Estimates, from a fitted model

For each compound: ML-estimated refractive index; ML-estimated volume per atom [Å³]; ML-estimated polycrystalline bulk modulus [GPa]; ML-estimated Young modulus [GPa]
TmMgMnCoO6: 2.35 10.1 181 229
Cs0.1Ag1.9SeO4: 1.84 15.1 49.4 23.5
KSrP3O9: 1.54 14.5 43.9 61
BaK1.2H0.8Br2O7: 1.65 16.6 27.7 36.9
BaTe2PbO7 (space group #57): 2.09 15.0 85 101
KBiF4: 1.60 16.1 42.3 53
KSNO: 1.61 19.2 17.1 21.7
GdBiBr3I3: 2.34 39 14.2 18.9
CsIBr2: 1.84 39 8.8 12.5
CaSn(GeO3)3: 1.74 13.4 117 118
Y3In0.15Ga4.85O12: 1.93 11.6 176 226
Cd(BrO3)2 (space group #19): 1.79 15.7 23.7 36.1
Sb3Cl7: 2.08 29 15.4 18.7
Na3Y2Fe3Se2F14: 1.55 14.5 57 60
InSeCl7: 1.93 28 11.1 16.2
SnBi4Se7: 5.18 28 44.2 52